A fitted model's guesses for real and hypothetical materials (not first-principles results).

[ML-DFT-r2SCAN] CuZn₂Te₃(010) surface (space group Imm2): r²SCAN adsorption energy of CH₃ = 0.74 eV
[ML-RPBE] Hf₇Ta₃Mn₇Si₈(010) surface (space group P1): E_ads of CH₃ (RPBE) = -0.16 eV
[ML-RPBE] SrSiN₂(100) surface (space group Pnma): H adsorption energy (RPBE) = 0.16 eV
[an ML model of the study of adsorption in HSE06+D4 (starting from r2SCAN's structures)] Ni₃CoTe₈(011) surface (space group Pmma): E_ads(O) from HSE06+D4 = 1.82 eV
[ML-DFT-r2SCAN] Cu₂NbAl(110) surface (space group Fm3̄m): chlorine adsorption energy calculated with the r²SCAN functional = -2.19 eV
[ML-DFT-r2SCAN] Mg₆AgIn₂(101̄) surface (space group C2/m): hydrogen adsorption energy calculated with the r²SCAN functional = -0.16 eV
[ML-RPBE] BaCo₂GeP(001) surface (space group I4mm): C adsorption energy (RPBE) = 3.43 eV
[an ML model of the study of adsorption in HSE06+D4 (starting from r2SCAN's structures)] GdFe2Sn2 (space group I4/mmm), (116) surface: E_ads(H) from HSE06+D4 = -0.38 eV
[ML-RPBE] Ba₈In₅Sn₆SbSe₃(101̄4) surface (space group R3̄): E_ads of OH (RPBE) = -0.81 eV
[ML-RPBE] thallium indium telluride(110) surface (space group I4/mcm): E_ads of OH (RPBE) = 1.07 eV
[ML-RPBE] CoS3 (space group P21/m), (001) surface: C adsorption energy (RPBE) = 3.95 eV
[an ML model of the study of adsorption in HSE06+D4 (starting from r2SCAN's structures)] ordered In₁.₈₇₅Ga₀.₁₂₅O₃(0001) surface (space group R3̄): E_ads(H) from HSE06+D4 = -0.59 eV
[an ML model of the study of adsorption in HSE06 (starting from r2SCAN's structures)] Y₆Sn₂AsTe₃(100) surface (space group C2/m): ΔE_ads(HCOO) at the HSE06 level = -2.64 eV
[ML-RPBE] CaSc6Bi3 (space group P4mm), (201) surface: N adsorption energy (RPBE) = -2.91 eV
[an ML model of the study of adsorption in HSE06+D4 (starting from r2SCAN's structures)] Na₃In₃HfS₈(0001) surface (space group R3̄m): E_ads(H) from HSE06+D4 = 1.09 eV
[ML-DFT-r2SCAN] ordered PdIn₀.₅Al₀.₅(105̄) surface (space group P2₁): r²SCAN adsorption energy of NH₃ = -0.94 eV